Machine-learning estimates, not calculations

{"formula": "3C-silicon carbide", "sg": "F-43m, cubic", "case": "diffusion of the Cl_Si-V_Si complex, q=+1", "xc": "ML-estimated r²SCAN", "migration barrier [eV]": 5.3}
{"formula": "In2O3", "sg": "Ia-3", "case": "Sn migration by the interstitial mechanism, bixbyite, charge +2", "xc": "ML-HSE", "migration barrier [eV]": 1.33}
{"formula": "zinc telluride (ZnTe)", "case": "interstitial vanadium diffusion, q=+3", "xc": "ML-predicted r²SCAN", "migration barrier [eV]": 1.22}
{"formula": "rhombohedral lithium tantalate", "sg": "R3c, rhombohedral", "case": "Mnᵢ migration, q=+3", "xc": "ML-predicted r²SCAN", "migration barrier [eV]": 1.76}
{"formula": "zinc(II) selenide (ZnSe)", "case": "Coᵢ migration, q=0", "xc": "ML-estimated r²SCAN", "migration barrier [eV]": 0.27}
{"formula": "bixbyite yttria", "sg": "Ia-3, cubic", "case": "diffusion of the S_O-V_O complex, q=+2", "xc": "surrogate HSE", "migration barrier [eV]": 1.85}